This document contains no calculations or measurements, only machine-learned estimates of what each named method would give. Some random noise has been added.

As for the first-neighbour pair formed by Mn substituting for Si and one B atom in place of a host Ge atom in SiGe (F-43m), the neutral complex binding energy with surrogate HSE06 comes out at about 0.4 eV.
Evaluating the binding energy (neutral pair relative to its separate neutral parts, positive if bound) for Zr on the C sublattice paired with substitutional W at nearest-neighbour distance in diamond with surrogate HSE06 gives 1.8 eV.
The surrogate HSE06 result for the binding energy (energy released when two neutral defects form a neutral pair) of a single S interstitial next to a single Zn interstitial in ZrSiO4 (I41/amd) is 3.40 eV.
[surrogate HSE06] The defect-pair binding energy (all species neutral, positive for attraction) for the Co_La substitutional defect paired with an interstitial Co atom at nearest-neighbour distance in rhombohedral LaAlO3 is 2.6 eV.
